{"compound": "CoSc16Ge15O56", "space_group": "R-3m", "system": "at 300 K", "method": "ML-r2SCAN", "κ_L (isotopically pure) [W/(m K)]": 10}
{"compound": "RbN₁₀", "space_group": "Im3̄", "system": "at 300 K", "method": "ML-r2SCAN", "κ_L (isotopically pure) [W/(m K)]": 0.7}
{"compound": "SrPaTlV2Cd2O11", "space_group": "C2/c", "system": "at 300 K", "method": "ML-r2SCAN", "κ_L (isotopically pure) [W/(m K)]": 1.0}
{"compound": "Cs₃Mg₂Ga₃Hg₃Se₁₁", "space_group": "P2₁/c", "system": "at 300 K", "method": "ML-r2SCAN+rVV10", "κ_L (isotopically pure) [W/(m K)]": 0.31}
{"compound": "LiAg₂VS₄", "space_group": "I4̄2m", "method": "ML-r2SCAN+rVV10", "direction-averaged phonon thermal conductivity of the isotopically pure crystal at room temperature from the Boltzmann transport equation with r2SCAN [W/(m K)]": 0.7}
{"compound": "LiCd₂AlS₄", "space_group": "P2₁", "method": "ML-r2SCAN+rVV10", "direction-averaged phonon thermal conductivity of the isotopically pure crystal at room temperature from the Boltzmann transport equation with r2SCAN [W/(m K)]": 5}
{"compound": "Bi₆MoO₁₂", "space_group": "P1̄", "method": "ML-r2SCAN", "direction-averaged phonon thermal conductivity of the isotopically pure crystal at room temperature from the Boltzmann transport equation with r2SCAN [W/(m K)]": 1.1}
{"compound": "AgAsP₂H₂O₉", "space_group": "P1̄", "system": "at 300 K", "method": "ML-r2SCAN", "κ_L (isotopically pure) [W/(m K)]": 1.4}